These calculated values have been blurred a little, so none is exact

We ran approximate DFT-HSE06 on the Ca–Zn complex (Ca_{Ga}–Zn_{Ga}) in wurtzite GaN (remark: the host may rearrange around Ca_Ga–Zn_Ga(+1)) and found that its Eb for Ca_{Ga}^• + Zn_{Ga}^× → (Ca_{Ga}-Zn_{Ga})^• (positive = bound) is 0.68 eV.